According to ML-r²SCAN, TiRuPd (P4/nmm) has a width of hyperbolic range of 0.000 eV.